Estimated by a model fitted to DFT

Compound, Symmetry, Case, Functional, Remark, Result
monoclinic ZrO2, P21/c, Be on Zr's site next to Cd on Zr's site, surrogate HSE06, shallow levels aren't counted, (2−/−) charge transition level below the CBM 3.7 eV
tetragonal germanium oxide, -, pair made of N replacing O and La replacing Ge (NO–LaGe), estimated HSE06, shallow levels aren't counted, (2−/−) charge transition level below the CBM 0.75 eV
molybdenite (molybdenum(IV) sulfide), P63/mmc, pair made of Ti replacing Mo and Ga replacing Mo (TiMo–GaMo), estimated HSE06, -, binding energy E_b (positive = bound) for neutral defects 0.27 eV
HfZrO4 (HZO), Pc, "pair made of Cu replacing Hf and Ba replacing Zr (CuHf–BaZr), ordered alloy structure", ML-HSE06, shallow levels aren't counted, (2−/−) charge transition level above the VBM 1.84 eV